Predictions of a model fitted to DFT for materials that may not exist

[ML-HSE06] VOSe [P3m1, trigonal]: predicted band-gap energy = 0.00 eV
[ML-HSE06+D3] TaNbO2I4 [P1, triclinic]: predicted band-gap energy = 1.52 eV
[ML-HSE06] La3ZnAlO7 [P6_3, hexagonal]: predicted band-gap energy = 5.07 eV
[ML-HSE06] ScPu2Br6 [C2/m, monoclinic]: predicted band-gap energy = 0.25 eV
[ML-HSE06] Ca2SSe [Pmmn]: predicted band-gap energy = 3.09 eV
[ML-PBE0] Sr3Sc3BiV2O14 [P-1, triclinic]: predicted band-gap energy = 5.04 eV
[ML-HSE06] KCdNiCl6 [C2, monoclinic]: predicted band-gap energy = 1.34 eV
[ML-HSE06] Li3MgNbO5 [P-1]: predicted band-gap energy = 5.37 eV
[ML-HSE06] LaHfAsO6 [Fdd2, orthorhombic]: predicted band-gap energy = 5.33 eV
[ML-HSE06] NbBr4 [C2/m]: predicted band-gap energy = 1.79 eV
[ML-HSE06] K10SrFe6H30 [P-1, triclinic]: predicted band-gap energy = 2.97 eV
[ML-HSE06] In3Mo3W2O6F28 [P-1]: predicted band-gap energy = 3.28 eV
[ML-HSE06] CsBaSrH3S [I4mm, tetragonal]: predicted band-gap energy = 3.44 eV
[ML-HSE06] KYMgTe3 [Cmcm, orthorhombic]: predicted band-gap energy = 2.33 eV
[ML-HSE06] Y2InSi6Te3Ir5 [P3, trigonal]: predicted band-gap energy = 0.17 eV
[ML-HSE06] SeGa2 [Fm-3m, cubic]: predicted band-gap energy = 0.00 eV
[ML-DD-r²SCANH] Zn32O16TeS15 [I-4]: predicted band-gap energy = 2.68 eV
[ML-HSE06] KOsH2Br8 [P-1, triclinic]: predicted band-gap energy = 1.59 eV
[ML-HSE06] TaGeSbTe3 [Imm2]: predicted band-gap energy = 0.00 eV
[ML-HSE06] Mg5CoPdO8 [Immm]: predicted band-gap energy = 1.85 eV
[ML-HSE06] Rb2InI3O12 [C2/m]: predicted band-gap energy = 3.36 eV
[ML-HSE06] Li3P8S6Cl3 [Cmcm, orthorhombic]: predicted band-gap energy = 3.32 eV
[ML-HSE06] SeZrTiO6 [P4_2nm, tetragonal]: predicted band-gap energy = 3.47 eV
[ML-HSE06] Li4Cr3RuO8 [Pm, monoclinic]: predicted band-gap energy = 2.43 eV